crystal & symmetry & case & method & surface energy per unit area [J m⁻²] \\
\hline
tetragonal AuIn₃Pt₂Ru₂Zr₃ & I-4m2 & (1 0 0) slab & ML-r²SCAN & 1.64 \\
Zr8CuTa5Pd3Pb8 & R3m & (01-12) surface & ML-GGA-PBEsol & 1.74 \\